Estimates, from a fitted model

ML-estimated formation enthalpy [eV/atom]:
K2LiErCl6 = -2.4
Sc3Co2 = -0.32
KFe(TeO4)2 = -1.4
RuP3 = -0.58
Gd2MgIr2 = -0.65
K0.76Fe0.19O = -1.5
NaCd3PHCl5 = -1.1
SbI5 = -0.17
Sb3PdBr11 = -0.58
MnBi2F8 = -2.5
SrMgH4 = -0.45
Rb2NaYCl6 = -2.5
HfAl1.1Zn1.9 = -0.41
Er2B2F2O5 = -3.6
MoO = -1.4
FAl5 = -0.71